Surrogate-model predictions

Calculations on the BaSe (100)/Cs2PbCl6 (100) interface with estimated r2SCAN+rVV10 yield a work of interfacial separation of 0.17 J/m^2.